Approximate values: calculated results with some random noise added.

With the approximate r2SCAN+rVV10 with HSE06 band edges functional, the conduction band offset of MgO with respect to InGaAs₂ for the MgO(100) [Fm-3m]/InGaAs₂(001) [P-4m2] [zincblende (100)] heterojunction works out to 2.51 eV.
Property: conduction band offset of Pr₂O₂Se with respect to SrF₂; system: the Pr₂O₂Se(0001) [P-3m1]/SrF₂(111) [Fm-3m] heterojunction (remark: 4f levels left out); approximate r2SCAN+rVV10 with HSE06 band edges value: about -1.6 eV.
System: Cmc21 SrBi2Ta2O9(100) on I-42d MgGeP2(001); functional: approximate r2SCAN+rVV10 with HSE06 band edges; conduction band offset of SrBi₂Ta₂O₉ with respect to MgGeP₂: about 0.06 eV.
The approximate r2SCAN+rVV10 with HSE06 band edges result for the conduction band offset of La₂Si₂O₇ with respect to Si of P21/c La2Si2O7(011) on Fd-3m Si(110) is about 3.26 eV.
The conduction band offset of Ag₂ZnSiS₄ with respect to Si₃N₄ that approximate r2SCAN+rVV10 with HSE06 band edges assigns to Pc Ag2ZnSiS4(010) on P63/m Si3N4(0001) is -2.5 eV.
The approximate r2SCAN+rVV10 with HSE06 band edges functional places the conduction band offset of BaAl₂O₄ with respect to BN for the BaAl₂O₄(0001) [P6₃22]/BN(0001) [P6₃/mmc] heterojunction at -0.6 eV.
In approximate r2SCAN+rVV10 with HSE06 band edges, the conduction band offset of LaSF with respect to Ba₃V₂O₈ associated with the LaSF(001) [P4/nmm]/Ba₃V₂O₈(0001) [R-3m] heterojunction is about -4.0 eV.
The value we adopt for the approximate r2SCAN+rVV10 with HSE06 band edges conduction band offset of SiSe₂ with respect to CuFeO₂ of the SiSe₂(010) [Ibam]/CuFeO₂(01-12) [R-3m] heterojunction is about 0.1 eV.
Approximate r2SCAN+rVV10 with HSE06 band edges conduction band offset of Cs₂PtCl₆ with respect to SrMg₂As₂ for the Cs₂PtCl₆(110) [Fm-3m]/SrMg₂As₂(10-11) [P-3m1] heterojunction: -1.5 eV.
Checked the approximate r2SCAN+rVV10 with HSE06 band edges conduction band offset of BaNiF₆ with respect to MgPdF₆ for the BaNiF₆(11-20) [R-3m]/MgPdF₆(21-3-2) [R-3] heterojunction and got about -0.64 eV.
